Estimates, from a fitted model

Columns: ML-estimated unit-cell parameter c [Å]; ML-estimated melting point [K]
Al2Ag2Bi2Se3Br8 (P63/m), 13.64 670
Gd2Zn2GeO7 (No. 113), 5.32 1800
YbAgTe4O10 (No. 133), 9.94 1100
RbTiF3 (No. 185), 10.70 1200
LiNi2S2 (No. 139), 9.72 1300
PbClBr0.56I0.44 (No. 129), 9.73 690
Cs3TaF8 (No. 186), 6.49 830
NiRh2Ge2 (No. 139), 7.25 1400
Cs2Al6Ge3Te14 (No. 164), 11.01 980
Mn0.54Zn0.46TiO3 (No. 148), 13.65 1600
Sr3In2Cl2O5 (No. 139), 22.90 1700
CeIrBr (P-62m), 6.56 1600
Te1.8Rh0.2Ir0.8 (No. 164), 7.15 1500
LaTe4 (No. 127), 8.51 1300
NaPrO2 (No. 166), 14.25 2000
Ca3Gd4O9 (No. 146), 18.89 2400
CuIn0.92Zn0.08Se2 (No. 122), 12.12 1200
Ca13Pd10H12O34F10 (No. 148), 8.58 1200
SiLiF6 (No. 116), 11.72 510
Nd2Fe9.8Cr7.2 (No. 166), 11.60 1500
ScSnP2 (P63/mmc), 14.83 1300
YSbTe (No. 129), 8.64 1800
CNb2Si (No. 194), 12.56 2400
ZrAl3Pt (I4mm), 11.82 1700
ZrAlSi (I4/mmm), 8.51 1900
Bi2Zr (No. 139), 8.67 1400
LaGeScO5 (P31), 7.95 2000
Li4GaZn3O8 (No. 166), 16.25 1500
CuFe0.08Y0.92O2 (No. 166), 17.59 1900
ZrS1.28Se0.72 (No. 164), 6.45 1600
Cs3Rh2F9 (No. 185), 7.29 910
Ga3Si4Pt9 (P-62c), 7.02 1300